Rough figures, taken from calculations and perturbed at random

1. HfZrO4 (Pc), La on Hf's site next to W on Hf's site, an ordered alloy: approximate HSE06 binding energy (positive if they attract) (La_Hf(-1) + W_Hf(0) → La_Hf–W_Hf(-1)) -0.29 eV
2. ferroelectric orthorhombic HfO2, 1NN complex of Sc on the Hf sublattice with the Ti_Hf substitutional defect: approximate HSE06 reaction energy gain for Sc_Hf(-1) + Ti_Hf(-2) → Sc_Hf–Ti_Hf(-3) -0.38 eV
3. monoclinic ZrO2, complex of Ta in place of one Zr atom and a V_Zr vacancy: approximate HSE06 (remark: v_Zr can rearrange into a lower defect) binding energy of the complex formed via Ta_Zr(+1) + v_Zr(-4) → Ta_Zr–v_Zr(-3) 1.03 eV
4. α-Al2O3, Mg on Al's site next to Mg on Al's site: approximate HSE06 energy gain upon Mg_Al(0) + Mg_Al(+1) → Mg_Al–Mg_Al(+1) -0.29 eV
5. wurtzite AlN, Hf on Al's site next to Mg on Al's site: approximate HSE06 pair binding energy for a Fermi level at the valence band's top 0.07 eV
6. wurtzite GaN (P63mc), As on N's site next to Be on Ga's site: approximate HSE06 (remark: As_N–Be_Ga can rearrange into a lower defect) energy released by the reaction As_N(+1) + Be_Ga(0) → As_N–Be_Ga(+1) 1.88 eV
7. zinc-blende GaAs (F-43m), Ga on As's site next to Sn on Ga's site: approximate HSE06 (remark: Ga_As–Sn_Ga(0) can rearrange into a lower defect) charge-neutral pair binding energy 1.85 eV
8. monoclinic Ga2O3, complex of substitutional F on the O sublattice and a Zr_Ga substitution: approximate HSE06 energy released by the reaction F_O(+1) + Zr_Ga(+1) → F_O–Zr_Ga(+2) 0 eV
9. bixbyite Sc2O3, first-neighbour pair formed by the H_i defect and a single O vacancy: approximate HSE06 (remark: the atom fills the vacancy) association energy for v_O(+1) + H_i(-1) → v_O–H_i(0) 0.98 eV
10. wurtzite ZnO, extra, interstitial H atom beside a Zn vacancy: approximate HSE06 binding energy (positive if they attract) (v_Zn(-2) + H_i(+1) → v_Zn–H_i(-1)) 2.13 eV
11. silicon, P_Si-S_Si complex: approximate HSE06 binding energy for all-neutral constituents 1.5 eV
12. bixbyite In2O3, interstitial F atom immediately neighbouring the Si_In substitutional defect: approximate HSE06 (remark: the host may rearrange around Si_In–F_i(+1); Si_In–F_i can rearrange into a lower defect; F_i can rearrange into a lower defect) charge-conserving binding energy for Si_In(+1) + F_i(0) → Si_In–F_i(+1) 1.1 eV
13. SiGe, ordered as zinc blende (the real alloy is random), P replacing a Si atom paired with a F atom at an interstitial site: approximate HSE06 (remark: P_Si(+1) can rearrange into a lower defect; F_i can rearrange into a lower defect) association energy for P_Si(+1) + F_i(-1) → P_Si–F_i(0) 0.53 eV
14. CuAu-I ordered InGaAs2, silicon substituting for indium paired with a V_As vacancy, an ordered alloy: approximate HSE06 binding energy of the +2 complex -0.39 eV
15. 3C-SiC, V_C-H_i complex: approximate HSE06 (remark: the atom fills the vacancy) charge-conserving binding energy for v_C(+2) + H_i(+1) → v_C–H_i(+3) 1.54 eV
16. sinoite (Si2N2O), F on O's site next to interstitial H: approximate HSE06 binding energy of the complex formed via F_O(+1) + H_i(+1) → F_O–H_i(+2) -0.94 eV